Estimated by a model fitted to DFT

estimated HSE06 hybrid DFT predicts that B on Si's site next to Y on Si's site in Si2N2O in Cmc21 has a binding energy (positive if they attract) (B_Si(-1) + Y_Si(-1) → B_Si–Y_Si(-2)) of -0.36 eV.

ML-predicted HSE06 hybrid DFT gives a pair made of copper at the silicon position and gallium at the silicon position in 4H-carborundum (remark: shallow levels aren't counted) a transition level above valence band (-2/-3) of 1.83 eV.

ML-estimated r2SCAN meta-GGA gives vacancy-assisted diffusion of substitutional gallium on nitrogen sites in WC-type tantalum mononitride a migration barrier of 4.98 eV.

ML-estimated HSE06 hybrid DFT predicts that a pair made of beryllium at the boron position and molybdenum at the boron position in c-boron nitride has a binding energy (positive if they attract) (between neutral defects) of 4.77 eV.